Estimates from a network trained on simulations for real and hypothetical materials:

Formula; Space group; Functional; Hole mass [m0]
NaSrPtH3; P-1; ML-r2SCAN meta-GGA; 1.3
CsNa2Cl3; P-3m1; ML-r2SCAN meta-GGA; 4
C16H14NPS2; Pc; ML-r2SCAN+rVV10; 9
Ni3VO5; P2/m; ML-r2SCAN+U+rVV10; 5
AlSiSe; R-3m; ML-r2SCAN meta-GGA; 0.5
C5H11KO8S; P21; ML-r2SCAN+rVV10; 13
Ba3ScO3Cl3; Pnma; ML-r2SCAN meta-GGA; 7
NaLi3Si4O10; P-62c; ML-r2SCAN meta-GGA; 6